# Estimates from a network trained on simulations for materials that may not exist

| formula | symmetry | case | theory | remark | result |
|---|---|---|---|---|---|
| PbPt₂Sr₂ | P4/mbm | - | ML-r2SCAN | - | electrical resistivity at 300 K 40.3 micro-ohm cm |
| Ni2Zr7O16 | R-3 | (01-12) surface, from the bulk band edges | ML-r2SCAN | - | ionisation energy 6.27 eV |
| MgSO4 | Cmcm | neutral O vacancy, O-rich | ML-r2SCAN | - | ΔEf 3.13 eV |
| K₂MnPt₉Si₅ | C2 | - | ML-PBEsol | - | bulk modulus K 112 GPa |
| AsBaHgO₅Rb | P2₁2₁2₁ | - | ML-r2SCAN+U | - | conduction-band effective mass 0.56 m_0 |
| a-La₀.₆₉Ba₀.₂₁Hf₀.₁O₁.₁₈N₀.₁₇₆ | - | - | ML-r2SCAN+rVV10 | a learned potential made the glass | E_form -3.22 eV per atom |
| AgC₂O₆Sc | C2/c | - | ML-r2SCAN | - | high-frequency relative permittivity 3.36 |
| orthorhombic Sr₃P₄ (110)/hexagonal WSe₂ (0001) heterointerface | - | - | ML-r2SCAN+rVV10 with HSE06 band edges | - | valence band offset Ev(Sr₃P₄) − Ev(WSe₂) 0.58 eV |